The numbers that follow are not calculations or measurements: all are machine-learned estimates of what the specified method would give. Some random noise has been added.

When Pt(001) bonded to rutile-type RuO2(101) with P at 0.70 monolayer coverage in between (remark: not checked against measurements) is treated with estimated r2SCAN, the relaxed adhesion energy (work per area to split the interface, minimized over which surface keeps the impurity) is about 1.8 J/m².
For a system consisting of Zn on the Al sublattice and Re substituting for Al in adjacent positions in the θ-Al2O3 lattice (remark: all defects neutral), the estimated HSE06 pair binding energy is about 2.2 eV.
Estimated r2SCAN puts the bulk-to-interface segregation energy for H at an interstitial site at the amorphous Ga2O3/Si(001) interface (remark: an idealized interface; a learned potential made the glass) at about -1.0 eV.
Here the relaxed work of separation (impurity left on the energetically preferred surface) for the Tl(0001)/Ti-ended Ti2AlN(0001) (211 MAX structure) interface after the addition of a sheet density of 1.2e15 Mg atoms per cm² (remark: this method has passed no lab check, and failed one on pairs that react) is given by estimated r2SCAN+rVV10 as 1.5 J/m².
[estimated r2SCAN] The work of separation (relaxed separated slabs minus the joined interface, per unit area, with the impurity on its preferred side) for a film of Pt3Sn(111) on SiO2(0001) (quartz structure) with 8.5e14 F atoms per square centimetre at the interface (remark: not checked against measurements) is 0.10 J/m2.
The estimated HSE06 total neutral-cluster binding energy for a vacant site bordered by four Se in substitutional positions in silicon is 10.3 eV.
Property: neutral-pair binding energy (positive when the pair is more stable than its separate neutral parts); system: a single Br atom replacing O as a nearest neighbour of an extra vanadium atom between lattice sites in rhombohedral LaAlO3; estimated HSE06 value: -0.1 eV.
Result for the NiAl(110)/N-ended ε-TaN-type TaN(11-21) interface after the addition of 12.9 H atoms per square nanometre (remark: this method has passed no lab check, and failed one on pairs that react), estimated r2SCAN+rVV10 level, relaxed work of separation: about 1.6 J/m².
Based on estimated HSE06, the pair dissociation energy (energy needed to split the neutral pair into isolated neutral defects) for substitutional Br immediately neighbouring S substituting for Ge in germanium is estimated at 2.32 eV.
With estimated r2SCAN, the dopant segregation energy (positive if the dopant prefers the semiconductor interior to every interface site) for one Al atom in an interstitial position at the junction of ErAs (rock salt) and Si(001) (remark: an idealized interface) is -3.5 eV.
Q: What is the estimated HSE06 binding energy (cost of moving the two defects far apart, all species neutral) for a single Se atom replacing Si with Sn on the Si sublattice as its nearest neighbour in Si? A: 0.8 eV.
Within estimated HSE06, the pairing energy (isolated neutral defects minus neutral pair, positive if bound) for the 1NN complex of an interstitial N atom with Ga on the Ti sublattice in tetragonal SrTiO3 comes to about 0.75 eV.
At the estimated HSE06 level, the pair dissociation energy (energy needed to split the neutral pair into isolated neutral defects) for an extra Pd atom between lattice sites with Sn on the Hf sublattice as its nearest neighbour in polar orthorhombic HfO2 is about 1.22 eV.
